Predictions of a model fitted to DFT (not calculations):

| crystal | symmetry | functional | remark | ω<sub>max</sub>(Γ) [cm⁻¹] |
|---|---|---|---|---|
| TmHO | R-3m | ML-r²SCAN | without LO-TO splitting | 1252 |
| ferrous orthosilicate olivine | - | ML-r²SCAN | without LO-TO splitting | 955 |
| Rb3Na3Sb2Te4S4 | P-1 | ML-r²SCAN | without LO-TO splitting | 359 |
| Li<sub>4</sub>Tc<sub>4</sub>Br<sub>15</sub>F<sub>5</sub> | C2/c | ML-r²SCAN | without LO-TO splitting | 559 |
| Sr<sub>2</sub>FeTiO<sub>6</sub> | I4/mmm | ML-r²SCAN+U | without LO-TO splitting | 763 |
| Sr<sub>3</sub>Tb<sub>4</sub>Nb<sub>2</sub>O<sub>12</sub> | Pbcm | ML-r²SCANh | without LO-TO splitting | 756 |
| MgGa<sub>4</sub>As<sub>4</sub>S | R3m | ML-r²SCAN | without LO-TO splitting | 370 |
| zirconium(IV) molybdate | P-3m1 | ML-r²SCAN+rVV10 | without LO-TO splitting | 1012 |
| Ba<sub>3</sub>Fe<sub>2</sub>Ta<sub>6</sub>O<sub>21</sub> | C2/c | ML-r²SCAN+U | without LO-TO splitting | 895 |
| YZr3Fe8 | R3m | ML-r²SCAN | without LO-TO splitting | 316 |
| Na<sub>6</sub>LiNp<sub>4</sub>AgS<sub>12</sub> | C2/m | ML-r²SCAN+rVV10 | without LO-TO splitting | 320 |
| Mg2Pd(PO4)2 | C2/m | ML-r²SCAN | without LO-TO splitting | 1148 |